Estimates from a network trained on simulations for possibly hypothetical materials:

Calculations on the junction between ZnCdSe (Zn fraction 0.3125) and In₀.₇₅Ga₀.₂₅As₀.₈₇₅P₀.₁₂₅, strained to InP (001) with ML-HSE06+SOC (remark: this method failed a lab check) yield a hole barrier from the first layer into the second of -0.77 eV.